Values estimated by a neural network for known or invented materials:

At the ML-r²SCAN level, LiTb6SeS10 in P-1, #2 (at 300 kelvin) shows an isotopically pure lattice thermal conductivity of 1.60 W m-1 K-1.